Approximate values from a learned model for known or invented materials (not calculations)

With ML-r2SCAN with HSE06 band edges, we obtain for O on Bi's site in AgBiSCl2 (Cmcm) (remark: further charges may be stable) a (1-/0) charge transition level above the VBM of 0.28 eV.

With ML-HSE, we obtain for C on O's site in InNbO4 (P2/c) (remark: further charges may be stable) a (1-/0) charge transition level above the VBM of 3.13 eV.

With ML-r2SCAN with HSE06 band edges, we obtain for a niobium substitutional on hafnium in K$_2$HfBr$_6$ (P$\bar{6}$2m) (remark: further charges may be stable) a (1-/0) charge transition level above the VBM of 3.08 eV.

Calculations on a tellurium monovacancy in Ag$_2$SnTeS$_2$ (Imm2) with ML-DD-RSH-CAM (remark: further charges may be stable) yield a (1-/0) charge transition level above the VBM of 1.04 eV.

With ML-r2SCAN with HSE06 band edges, we obtain for a nitrogen substitutional on oxygen in Pb$_4$ZrTi$_3$O$_{12}$ (I4mm) (remark: further charges may be stable) a (1-/0) charge transition level above the VBM of 0.71 eV.

Calculations on N on Te's site in Cu2Al2TeS3 (C2) with ML-r2SCAN with HSE06 band edges (remark: further charges may be stable) yield a (1-/0) charge transition level above the VBM of 0.28 eV.

With ML-DD-RSH-CAM, we obtain for a manganese substitutional on yttrium in Y$_2$Si$_2$O$_7$ (P2$_1$/c) (remark: further charges may be stable) a (1-/0) charge transition level above the VBM of 3.38 eV.

Calculations on C on O's site in La2O2(O2) (C2/m) with ML-r2SCAN with HSE06 band edges (remark: further charges may be stable) yield a (1-/0) charge transition level above the VBM of 3.59 eV.

With ML-r2SCAN with HSE06 band edges, we obtain for a phosphorus monovacancy in Mg$_2$Cd$_3$Ag$_{12}$Sn$_2$AsP$_{39}$ (C2) (remark: further charges may be stable) a (1-/0) charge transition level above the VBM of 0.77 eV.

With ML-r2SCAN+rVV10 with HSE06 band edges, we obtain for O on Cl's site in WOCl4 (I4) (remark: further charges may be stable) a (1-/0) charge transition level above the VBM of 1.59 eV.

Calculations on a silicon monovacancy in Ni$_2$HgSiSe$_4$ (Pmn2$_1$) with ML-HSE (remark: further charges may be stable) yield a (1-/0) charge transition level above the VBM of 0.59 eV.

With ML-HSE, we obtain for a carbon substitutional on arsenic in AlIn$_3$As$_4$ (R3) (remark: further charges may be stable) a (1-/0) charge transition level above the VBM of 0.04 eV.